Estimated by a model fitted to DFT

With ML-estimated hybrid DFT (HSE06), we obtain for a pair made of a tin-for-calcium substitution and an iodine-for-fluorine substitution in fluorite CaF2 an E_bind (positive = bound) for neutral pair from neutral constituents of 0.96 eV.

With ML-estimated hybrid DFT (HSE06), we obtain for a pair made of a gallium-for-scandium substitution and a fluorine-for-oxygen substitution in cubic Sc2O3 (Ia-3) an E_bind (positive = bound) for F_O[+] + Ga_Sc[0] -> (F_O–Ga_Sc)[+] of 0.23 eV.

With ML-predicted hybrid DFT (HSE06), we obtain for a pair made of carbon in an interstitial position and a beryllium-for-aluminum substitution in θ-Al2O3 an E_bind (positive = bound) for Be_Al[−] + C_i[2+] -> (Be_Al–C_i)[+] of 2.65 eV.

Calculations on a pair made of lithium in an interstitial position and a silicon-for-oxygen substitution in wurtzite ZnO with ML-predicted hybrid DFT (HSE06) yield an E_bind (positive = bound) for Si_O[4+] + Li_i[+] -> (Si_O–Li_i)[5+] of -1.06 eV.

Calculations on a pair made of sodium in an interstitial position and a boron-for-beryllium substitution in bromellite (BeO) with ML-predicted hybrid DFT (HSE06) yield an E_bind (positive = bound) for B_Be[4−] + Na_i[+] -> (B_Be–Na_i)[3−] of 4.13 eV.

Calculations on a pair made of sodium in an interstitial position and sodium in an interstitial position in 3C-SiC (F-43m) with surrogate hybrid DFT (HSE06) yield an E_bind (positive = bound) for Na_i[+] + Na_i[+] -> (Na_i–Na_i)[2+] of -0.33 eV.

With ML-hybrid DFT (HSE06), we obtain for a pair made of potassium in an interstitial position and a phosphorus-for-indium substitution in c-In2O3 an E_bind (positive = bound) for neutral pair from neutral constituents of 0.59 eV.

Calculations on a pair made of vanadium in an interstitial position and an aluminum-for-germanium substitution in alpha-quartz GeO2 with estimated hybrid DFT (HSE06) yield an E_bind (positive = bound) for Fermi level at the host's own trapped hole's level of 0.51 eV.

With estimated hybrid DFT (HSE06), we obtain for a pair made of a sulfur-for-oxygen substitution and a niobium-for-silicon substitution in α-quartz SiO2 (P3_221) an E_bind (positive = bound) for Nb_Si[+] + S_O[0] -> (Nb_Si–S_O)[+] of 0.5 eV.

Calculations on a pair made of a beryllium substitutional and a beryllium substitutional in C (Fd-3m) with estimated hybrid DFT (HSE06) yield an E_bind (positive = bound) for Be_C[2−] + Be_C[−] -> (Be_C–Be_C)[3−] of -1.48 eV.

Calculations on As on Hf's site next to Sr on Hf's site in monoclinic HfO2 (P21/c) with ML-hybrid DFT (HSE06) yield an E_bind (positive = bound) for As_Hf[+] + Sr_Hf[0] -> (As_Hf–Sr_Hf)[+] of 1.02 eV.

Calculations on B on Zr's site next to Sc on Zr's site in ZrSiO4 (I41/amd) with ML-hybrid DFT (HSE06) yield an E_bind (positive = bound) for B_Zr[2−] + Sc_Zr[−] -> (B_Zr–Sc_Zr)[3−] of -0.38 eV.

With surrogate hybrid DFT (HSE06), we obtain for a pair made of iron in an interstitial position and a lanthanum-for-gallium substitution in wurtzite GaN an E_bind (positive = bound) for EF = Ev + Eg/2 of 0.21 eV.

With ML-hybrid DFT (HSE06), we obtain for a pair made of a silicon-for-zirconium substitution and a phosphorus-for-zirconium substitution in monoclinic ZrO2 (P2_1/c) an E_bind (positive = bound) for Fermi level at the host's own trapped hole's level of 0.62 eV.

Calculations on a pair made of vanadium in an interstitial position and a fluorine substitutional in c-Si with ML-hybrid DFT (HSE06) yield an E_bind (positive = bound) for F_Si[+] + vanadium_i[+] -> (F_Si–vanadium_i)[2+] of 1.39 eV.

With ML-hybrid DFT (HSE06), we obtain for a pair made of iron in an interstitial position and a tungsten-for-hafnium substitution in ordered Hf0.5Zr0.5O2 (Pc) (ordered alloy) an E_bind (positive = bound) for EF = Ev + Eg/2 of 0.02 eV.

With surrogate hybrid DFT (HSE06), we obtain for a pair made of copper in an interstitial position and a lanthanum-for-titanium substitution in rutile TiO2 (P4_2/mnm) an E_bind (positive = bound) for neutral pair from neutral constituents of 2.87 eV.

Calculations on a pair made of a nitrogen-for-oxygen substitution and a hafnium-for-tin substitution in tetragonal rutile SnO2 with ML-estimated hybrid DFT (HSE06) yield an E_bind (positive = bound) for Hf_Sn[0] + N_O[2+] -> (Hf_Sn–N_O)[2+] of 0.35 eV.

Calculations on a pair made of interstitial nitrogen and a bromine-for-nitrogen substitution in wurtzite AlN with ML-estimated hybrid DFT (HSE06) yield an E_bind (positive = bound) for Br_N[0] + N_i[−] -> (Br_N–N_i)[−] of 2.43 eV.

With ML-estimated hybrid DFT (HSE06), we obtain for a pair made of a scandium-for-lanthanum substitution and an arsenic-for-oxygen substitution in rhombohedral AlLaO3 (R-3c) an E_bind (positive = bound) for As_O[5+] + Sc_La[0] -> (As_O–Sc_La)[5+] of 1.12 eV.

Calculations on a pair made of a zinc vacancy and a boron-for-zinc substitution in zinc-blende ZnS with ML-hybrid DFT (HSE06) yield an E_bind (positive = bound) for p-type limit, EF = Ev of 0.36 eV.

With ML-hybrid DFT (HSE06), we obtain for C on La's site next to Nb on La's site in hexagonal La2O3 (P-3m1) an E_bind (positive = bound) for C_La[+] + Nb_La[0] -> (C_La–Nb_La)[+] of 1.07 eV.

Calculations on a pair made of iron in an interstitial position and an oxygen vacancy in zircon-type HfSiO4 with ML-hybrid DFT (HSE06) yield an E_bind (positive = bound) for EF = Ev + Eg/2 of 1.44 eV.

With surrogate hybrid DFT (HSE06), we obtain for a pair made of a tin-for-magnesium substitution and a lanthanum-for-magnesium substitution in periclase (MgO) an E_bind (positive = bound) for EF = Ev + Eg/2 of -0.81 eV.

Calculations on Sb on Ga's site next to interstitial F in β-Ga2O3 (C2/m) with ML-predicted hybrid DFT (HSE06) yield an E_bind (positive = bound) for Sb_Ga[2+] + F_i[0] -> (Sb_Ga–F_i)[2+] of 0.03 eV.

Calculations on a pair made of nickel in an interstitial position and a tin-for-cadmium substitution in zinc-blende CdTe with ML-estimated hybrid DFT (HSE06) yield an E_bind (positive = bound) for p-type limit, EF = Ev of -0.82 eV.

With surrogate hybrid DFT (HSE06), we obtain for Hf on Mo's site next to In on Mo's site in 2H-MoS2 (P63/mmc) an E_bind (positive = bound) for Hf_Mo[−] + In_Mo[2−] -> (Hf_Mo–In_Mo)[3−] of -0.56 eV.

With surrogate hybrid DFT (HSE06), we obtain for a pair made of carbon in an interstitial position and a potassium-for-silicon substitution in β-Si3N4 (P6_3/m) an E_bind (positive = bound) for K_Si[3−] + C_i[0] -> (K_Si–C_i)[3−] of 1.26 eV.

Calculations on Ni on In's site next to interstitial F in CuAu-I ordered InGaAs2 (P-4m2) (an ordered alloy) with ML-predicted hybrid DFT (HSE06) yield an E_bind (positive = bound) for Ni_In[0] + F_i[−] -> (Ni_In–F_i)[−] of 0.23 eV.

Calculations on a pair made of a silicon-for-indium substitution and a hafnium-for-indium substitution in ZnGaInO4 (P2/m) (ordered alloy) with estimated hybrid DFT (HSE06) yield an E_bind (positive = bound) for p-type limit, EF = Ev of -0.04 eV.

Calculations on Na on Al's site next to Te on As's site in zinc-blende AlAs (F-43m) with estimated hybrid DFT (HSE06) yield an E_bind (positive = bound) for Na_Al[2−] + Te_As[+] -> (Na_Al–Te_As)[−] of 1.03 eV.

Calculations on a pair made of oxygen in an interstitial position and an oxygen-for-arsenic substitution in zinc-blende GaAs (F-43m) with ML-predicted hybrid DFT (HSE06) yield an E_bind (positive = bound) for O_As[+] + O_i[0] -> (O_As–O_i)[+] of 0.86 eV.